Surrogate-model predictions (not first-principles results).

With ML-r²SCAN shifted to the HSE06 gap, we obtain for CsCu(SeO4)2 (P-1) a predicted energy difference ΔE (absorption onset minus band gap) of 0.059 eV. Calculations on Ag₃H₉Br₂N₃Cl (Cmm2, orthorhombic) with ML-r²SCAN+rVV10 shifted to the HSE06 gap yield a predicted energy difference ΔE (absorption onset minus band gap) of 0.406 eV. Calculations on GaV₄Sc₃O₁₆ (P4/nbm, tetragonal) with ML-r²SCAN shifted to the HSE06 gap yield a predicted energy difference ΔE (absorption onset minus band gap) of 0.297 eV. With ML-r²SCAN+U shifted to the HSE06 gap, we obtain for CoCrCl5 (Immm) a predicted energy difference ΔE (absorption onset minus band gap) of 0.206 eV. Calculations on VNbNa₂O₇ (Cm, monoclinic) with ML-r²SCAN+U shifted to the HSE06 gap yield a predicted energy difference ΔE (absorption onset minus band gap) of 0.120 eV. Calculations on CuO(AsO4) (P21/c) with ML-r²SCAN+U+rVV10 shifted to the HSE06 gap yield a predicted energy difference ΔE (absorption onset minus band gap) of 0.087 eV. With ML-r²SCAN+rVV10 shifted to the HSE06 gap, we obtain for C20H16ClNO (P-1) a predicted energy difference ΔE (absorption onset minus band gap) of 0.050 eV. Calculations on Cu₂DyO₄ (C2/c, monoclinic) with ML-r²SCAN shifted to the HSE06 gap (remark: 4f levels left out) yield a predicted energy difference ΔE (absorption onset minus band gap) of 0.107 eV. With ML-r²SCAN+U shifted to the HSE06 gap, we obtain for NpCoRaO₅ (C2/c, monoclinic) a predicted energy difference ΔE (absorption onset minus band gap) of 0.295 eV. Calculations on Lu₃K₃Si₂C₄O₁₈ (Pc, monoclinic) with ML-r²SCAN shifted to the HSE06 gap yield a predicted energy difference ΔE (absorption onset minus band gap) of 0.718 eV. Calculations on Pt₃V₃Cs₂Se₁₅O₄ (Fmmm, orthorhombic) with ML-r²SCAN+rVV10 shifted to the HSE06 gap yield a predicted energy difference ΔE (absorption onset minus band gap) of 0.171 eV. With ML-r²SCAN+rVV10 shifted to the HSE06 gap, we obtain for Ca5SnBr12 (C2/m) a predicted energy difference ΔE (absorption onset minus band gap) of 0.113 eV.